| crystal | space group | theory | remark | predicted bandgap [eV] |
|---|---|---|---|---|
| intermetallic Nb3Co2Ni3 | Imm2 | ML-r2SCAN | - | 0.0 |
| intermetallic SrNi2Ir3 | P6/mmm | ML-r2SCAN | - | 0.0 |
| Er2CdGe2 | P4/mbm | ML-r2SCAN | 4f levels left out | 0.0 |
| Y2CrNpO | P4/mmm | ML-r2SCAN | - | 0.0 |
| Ag6GaGe (silver gallium germanide) | Amm2 | ML-r2SCAN | - | 0.0 |
| MgCdMnTe3 (magnesium cadmium manganese telluride) | P3m1 | ML-r²SCAN+rVV10 | - | 1.9 |
| intermetallic Ru3Sn4 | I4_1/amd | ML-PBEsol | - | 0.0 |
| RbKTcF6 (rubidium potassium technetium fluoride) | P-31c | ML-r2SCAN | - | 3.0 |